Surrogate-model predictions

compound & space group & case & functional & remark & result \\
\hline
ordered Hf$_{0.5}$Zr$_{0.5}$O$_2$ & No. 7 & complex formed by Ta at the Hf position and Be at the Hf position, ordered alloy structure & ML-predicted DFT-HSE06 & shallow levels aren't counted & transition level above valence band (-3/-5) 5.35 eV \\
wurtzite BeO & P63mc & Cl on O's site next to interstitial N & estimated DFT-HSE06 & shallow levels aren't counted & transition level above valence band (0/-2) 6.55 eV \\
wurtzite GaN & P63mc & Ga on N's site next to Hf on Ga's site & estimated DFT-HSE06 & shallow levels aren't counted & transition level above valence band (+5/+3) 0.37 eV \\
c-boron nitride & - & complex formed by a C interstitial and In at the B position & ML-estimated DFT-HSE06 & shallow levels aren't counted & transition level above valence band (0/-1) 4.06 eV \\